Estimates from a network trained on simulations for real and hypothetical materials (not calculations)

[ML-r2SCAN+rVV10, against HSE06's band edges] CdS (P6_3mc, no. 186), phosphorus replacing sulfur (PS): trap depth of the deepest defect level, relative to the nearest band edge = 0.8 eV
[ML-r2SCAN+rVV10, against HSE06's band edges] GaS (P6_3/mmc, no. 194), hydrogen at an interstitial site (H_{i}): trap depth of the deepest defect level, relative to the nearest band edge = 1.1 eV